Surrogate-model predictions for known or invented materials

According to ML-r2SCAN+rVV10, BeCdMgSbTe5Tl (space group P2_1/m, no. 11) has an electron DOS mass mde of 0.7 m_e.

According to ML-r2SCAN+rVV10 shifted to the HSE06 gap, K2Pt3Se4 (space group P4/mmm, no. 123) has a photovoltaic efficiency limit of a 0.5 μm film from direct optical transitions of 20 %.

According to ML-DFT-r2SCAN, CaCu2In (space group P6_3/mmc, no. 194) has a total solar absorptance of an opaque surface of 31 %.

At the ML-DFT-r2SCAN level, Cs2Sr2Ni9B2Pd9 (space group P6/mmm) shows an average sound velocity of 2.3 km/s.

At the ML-DFT-r2SCAN level, Ba8Rh2Sn (space group C2/m, no. 12) shows an interband imaginary permittivity ε″ at 1 eV of 21.

According to ML-DFT-r2SCAN, GeMg8Pt2 (space group C2/m, no. 12) has a bulk modulus B of 62 GPa.

According to ML-r2SCAN+rVV10, AsMn2O4P (space group Imm2, no. 44) has an elastic stiffness C44 of 17 GPa.

According to ML-r2SCAN, against HSE06's band edges, P_Se in ordered Al2CSe0.5S0.5 (space group I-4, no. 82) has a depth of the deepest CTL from the closest band edge of 0.7 eV.

At the ML-DFT-r2SCAN level, BaCaPd4In2 (space group P-6m2) shows a reflectivity at the dip of 39 %.

At the ML-DFT-r2SCAN level, Pd4CuInP (space group P4/mmm) shows a cohesion energy of 4.2 eV per atom.

According to ML-DFT-r2SCAN, F2Na (space group P-3, no. 147) has a volume of 13 A^3/atom.

At the ML-r2SCAN+rVV10 level, Ba9GeS2Te3V12 (space group Cmmm, no. 65) shows an interband imaginary permittivity ε″ at 0.75 eV of 14.